Surrogate-model predictions

With surrogate HSE06, we obtain for interstitial W diffusion in GaSb (space group F-43m) (zinc-blende, charge +2) a rate-limiting migration barrier of 1.27 eV.
Calculations on Ta_La with a neighbouring V_La carrying total charge -1 in La2O3 (space group P-3m1) (hexagonal) with ML-predicted HSE06 yield a migration barrier of 2.05 eV.
With ML-predicted r2SCAN, we obtain for Ge atom at an interstitial site [-2] in rhombohedral LaAlO3 a migration energy of 1.17 eV.
Calculations on Sc in interstitial configuration in charge state +1 in GaN (wurtzite) with surrogate HSE06 yield a migration barrier of 1.76 eV.
Calculations on interstitially diffusing H carrying total charge +1 in BAs (space group F-43m) (zinc-blende) with ML-predicted HSE06 yield a migration barrier of 0.77 eV.
Calculations on diffusing Sr interstitials in charge state +2 in Al2O3 (corundum) with ML-estimated r2SCAN yield an activation energy for migration of 3.11 eV.
Calculations on H in interstitial configuration in the -1 charge state in GeO2 (space group P3121) (α-quartz) with ML-predicted HSE06 yield a migration barrier of 0.56 eV.
With ML-estimated r2SCAN, we obtain for Fe_int carrying total charge +1 in MgO (rock-salt) a diffusion barrier of 0.26 eV.
Calculations on interstitially diffusing Ba, q = +2 in Si (diamond-cubic) with surrogate HSE06 yield a rate-limiting migration barrier of 1.37 eV.
With ML-estimated HSE06, we obtain for Fe interstitial in charge state +2 in rutile TiO2 a rate-limiting migration barrier of 1.44 eV.
Calculations on interstitial Ti atoms carrying total charge +1 in C (space group Fd-3m) (diamond-cubic) with ML-HSE06 yield a migration barrier of 1.55 eV.